All values below are estimates from a machine-learned model of what the named method would give, not calculations or measurements. Some random noise has been added.

Note on the S_i defect at the Si(100) face beneath a layer of a-Mg0.8Al0.2O1.1 (remark: an idealized interface; a learned potential made the glass): minimum segregation energy (interface minus semiconductor interior, at the most favourable site) with ML-r2SCAN meta-GGA is -2.48 eV.
Within ML-r2SCAN meta-GGA, the interface segregation energy (referenced to the dopant inside the semiconductor, negative if the best interface site attracts it) for a single vanadium interstitial at the SiGe(110) face beneath a layer of Al (remark: an idealized interface) comes to -3.2 eV.
For the segregation energy (minimum dopant energy over interface sites minus its energy within the semiconductor) of one Sc atom in an interstitial position at the C49-TiSi2 (C49)/Ge(111) interface (remark: an idealized interface), ML-r2SCAN meta-GGA yields -1.82 eV.
Checked the ML-r2SCAN meta-GGA best-site segregation energy for an interface between Mg and Si(110) containing the O_i defect (remark: an idealized interface) and got -1.8 eV.
If you need the interfacial segregation energy for Sb substituting for Si in the interfacial region of Hf3Si2/Si(111) (remark: an idealized interface), ML-r2SCAN meta-GGA gives -0.8 eV.
In ML-r2SCAN meta-GGA, the bulk-to-interface transfer energy (dopant energy at the best interface site minus that in the semiconductor) associated with the Tl/Ge(110) interface with a substitutional B atom (remark: an idealized interface) is -0.04 eV.
This section concerns the WC/Ge(111) heterointerface hosting interstitial Na (remark: an idealized interface), whose interfacial segregation energy in ML-r2SCAN meta-GGA is 0.5 eV.
The segregation energy (best interface site versus semiconductor bulk, negative values favour pile-up) for the Cr interstitial sitting between the Hf2Ga3 film and the Si(110) surface (remark: an idealized interface), according to ML-r2SCAN meta-GGA, is about -3.5 eV.
Entry for an interface between Pt and Si(110) containing Te occupying one Si site (remark: an idealized interface): ML-r2SCAN meta-GGA bulk-to-interface segregation energy = -2.1 eV.
The predicted segregation energy (best interface site versus semiconductor bulk, negative values favour pile-up) for the Be-on-Si substitution at the boundary between Si(100) and a film of a-Zn0.7Zr0.3O1.3 (remark: an idealized interface; a learned potential made the glass), using ML-r2SCAN meta-GGA, is -0.95 eV.
ML-r2SCAN meta-GGA puts the interfacial segregation energy for the a-Sc2O3/Si3Ge(001) heterointerface hosting a single Na interstitial (remark: an idealized interface; a learned potential made the glass) at -3.1 eV.
Using ML-r2SCAN meta-GGA, we find that the segregation energy (energy change on moving the dopant from inside the semiconductor to its most stable interface site) for substitutional Sb on the Si site at the boundary between Si(110) and a film of W (remark: an idealized interface) is about -0.8 eV.
